Q: What does ML-r2SCAN+U give for Y2CrTiO6 [P21/c]?
A: The μ_0M_s is 0.236 T.

Q: What does ML-r2SCAN+rVV10 give for tetragonal V5Ge [P4_2/mmc]?
A: The Fermi-level spin polarization magnitude is 2.4 %.

Task: estimate the ML-r2SCAN result for monoclinic Pd6Ag2Sn [C2/m].
Answer: imaginary part of the dielectric constant at a wavelength of 633 nm 17.8

Q: What does ML-r2SCAN and r2SCAN+rVV10 give for rhombohedral Ca3GeCl8 [R-3m]?
A: The αe is 31.5 Å³ per formula unit.